ML estimates for possibly hypothetical materials (not simulated directly):

We ran ML-r2SCAN+U on monoclinic Mo2Ni3O11Se (C2/m) (remark: without LO-TO splitting) and found that its highest Γ-point phonon frequency is 953 cm⁻¹. We ran ML-DFT-r2SCAN on monoclinic Cu2La5O12 (C2/m) (remark: without LO-TO splitting) and found that its highest Γ-point phonon frequency is 653 cm⁻¹. We ran ML-r2SCAN+U on CoAlO3 (R-3c) (remark: without LO-TO splitting) and found that its highest Γ-point phonon frequency is 778 cm⁻¹. We ran ML-DFT-r2SCAN on tetragonal Ba3F24Ge3K3Y (P-421m) (remark: without LO-TO splitting) and found that its highest Γ-point phonon frequency is 634 cm⁻¹. When tetragonal CRh2RuY (P4/mmm) is calculated with ML-DFT-r2SCAN (remark: without LO-TO splitting), the highest Γ-point phonon frequency is 505 cm⁻¹. We ran ML-DFT-r2SCAN on La4InGa3As4O4 (P-42m) (remark: without LO-TO splitting) and found that its highest Γ-point phonon frequency is 442 cm⁻¹. When monoclinic indium orthotantalate (P2/c) is calculated with ML-DFT-r2SCAN (remark: without LO-TO splitting), the highest Γ-point phonon frequency is 825 cm⁻¹. We ran ML-DFT-r2SCAN on LiAg3PbTiO6 (C2) (remark: without LO-TO splitting) and found that its highest Γ-point phonon frequency is 629 cm⁻¹. We ran ML-PBE0 on HgCl2 (P213) (remark: without LO-TO splitting) and found that its highest Γ-point phonon frequency is 285 cm⁻¹. We ran ML-DFT-r2SCAN on ZrP2O7 (P21/c) (remark: without LO-TO splitting) and found that its highest Γ-point phonon frequency is 1279 cm⁻¹. We ran ML-DFT-r2SCAN on MnSc2HfS6 (R3) (remark: without LO-TO splitting) and found that its highest Γ-point phonon frequency is 356 cm⁻¹. When SiVO3 (P-3m1) is calculated with ML-r2SCAN+U (remark: without LO-TO splitting), the highest Γ-point phonon frequency is 1002 cm⁻¹. We ran ML-r2SCAN+rVV10 on tetragonal Br12Ge2Li3NaSe2 (I-4m2) (remark: without LO-TO splitting) and found that its highest Γ-point phonon frequency is 367 cm⁻¹. When KMnAs2O7 (P-1) is calculated with ML-r2SCAN+U (remark: without LO-TO splitting), the highest Γ-point phonon frequency is 952 cm⁻¹. We ran ML-DFT-r2SCAN on rhombohedral B2CaO6Ra2 (R-3m) (remark: without LO-TO splitting) and found that its highest Γ-point phonon frequency is 1208 cm⁻¹. When Li2CaHfS4 (I-42m) is calculated with ML-DFT-r2SCAN (remark: without LO-TO splitting), the highest Γ-point phonon frequency is 410 cm⁻¹. We ran ML-r2SCANh on tetragonal lithium aluminum hexafluoride (P-4) (remark: without LO-TO splitting) and found that its highest Γ-point phonon frequency is 680 cm⁻¹. When monoclinic Al4As4MgTe (P21) is calculated with ML-DFT-r2SCAN (remark: without LO-TO splitting), the highest Γ-point phonon frequency is 381 cm⁻¹. We ran ML-r2SCAN+rVV10 on cubic KSbTe2 (Fd-3m) (remark: without LO-TO splitting) and found that its highest Γ-point phonon frequency is 144 cm⁻¹. We ran ML-r2SCAN+U on orthorhombic CaF3Na (Cmcm) (remark: without LO-TO splitting) and found that its highest Γ-point phonon frequency is 432 cm⁻¹. We ran ML-DFT-r2SCAN on Pd3As8 (R-3) (remark: without LO-TO splitting) and found that its highest Γ-point phonon frequency is 255 cm⁻¹. When monoclinic AuCoF5 (C2/c) is calculated with ML-r2SCAN+U (remark: without LO-TO splitting), the highest Γ-point phonon frequency is 574 cm⁻¹. When monoclinic Li2O9Ti4 (C2/m) is calculated with ML-DFT-r2SCAN (remark: without LO-TO splitting), the highest Γ-point phonon frequency is 925 cm⁻¹. We ran ML-DFT-r2SCAN on tetragonal Hf3Pd4Te4 (I-42m) (remark: without LO-TO splitting) and found that its highest Γ-point phonon frequency is 192 cm⁻¹.